Surrogate-model predictions

compound & symmetry & case & theory & migration barrier [eV] \\
\hline
SiC & F-43m & Ca migration by the vacancy mechanism, 3C, on C's site, paired with a vacancy of C, charge -4 & ML-predicted HSE06 hybrid DFT & 4.66 \\